Surrogate-model predictions

compound; symmetry; system; theory; result
baddeleyite (ZrO2); -; Mn interstitial beside an extra, interstitial Cl atom; estimated HSE06; neutral-state association energy 0.61 eV
4H-SiC; P63mc; F occupying one C site and Mg at a site normally held by Si on neighbouring sites; ML-estimated HSE06; binding energy (positive if they attract) (F_C(+3) + Mg_Si(-2) → F_C–Mg_Si(+1)) 4.32 eV
wurtzite AlN; -; interstitial N atom as a nearest neighbour of the As_Al substitutional defect; surrogate HSE06; binding energy evaluated at the valence band's top -2.03 eV
h-BN; P63/mmc; 1NN complex of a single Nb atom replacing B with a single Sn atom replacing B; ML-estimated HSE06; binding energy (positive if they attract) (Nb_B(0) + Sn_B(-1) → Nb_B–Sn_B(-1)) 1.17 eV
monoclinic HfO2; -; Ni at an interstitial site as a nearest neighbour of N at an interstitial site; surrogate HSE06; fixed-charge binding energy for N_i(+1) + Ni_i(+2) → N_i–Ni_i(+3) 0.04 eV
HfZrO4; Pc; nearest-neighbor pair of substitutional gallium on the zirconium sublattice and beryllium at a hafnium site, an ordered alloy; ML-HSE06; energy gain upon Be_Hf(+1) + Ga_Zr(-1) → Be_Hf–Ga_Zr(0) 1.14 eV
α-Al2O3; -; Mg occupying one Al site as a nearest neighbour of one Li atom in an interstitial position; ML-HSE06; binding energy (positive if they attract) (Mg_Al(-1) + Li_i(-1) → Mg_Al–Li_i(-2)) -0.08 eV
α-quartz SiO2; P3221; Lu_Si substitution beside hafnium in place of one silicon atom; ML-predicted HSE06; binding energy (Fermi level at the valence band's top) 0.71 eV
cubic In2O3; -; complex of sulfur at an oxygen site and a potassium atom at an interstitial site; ML-HSE06; defect-pair binding energy for S_O(+4) + K_i(+1) → S_O–K_i(+5) -1.15 eV